ML estimates for materials that may not exist

Formula & Symmetry & System & Functional & Result \\
\hline
Sb (01$\bar{1}$2)–1L-WSSe (S side down) interface & - & - & ML-r²SCAN+rVV10 & unrelaxed separation energy per unit area 0.35 J/m² \\
Pd$_3$Pt$_{16}$Au & No. 59 & (102) surface plane & ML-DFT-r2SCAN & specific surface energy 1.72 J/m² \\